Surrogate-model predictions

| compound | functional | remark | W_sep [J m-2] |
|---|---|---|---|
| Li3TaO4(001)/BaSnO3(110) interface | surrogate r²SCAN+rVV10 | - | 1.3 |
| SrTiO3(110)/PtO2(010) interface | surrogate r²SCAN+rVV10 | - | 2.1 |
| 4H-type SiC(11−20)/Ir(111) interface | surrogate r²SCAN+rVV10 | this method failed its lab check | 4.1 |
| Nb3Sn(110)/LaGa2(0001) interface | surrogate r²SCAN+rVV10 | - | 3.9 |